Output of a DFT surrogate for known or invented materials:

- C4Li6SnO6 (space group P212121, #19): ML-r2SCAN+U+rVV10 effective mass of electrons 4.5 m₀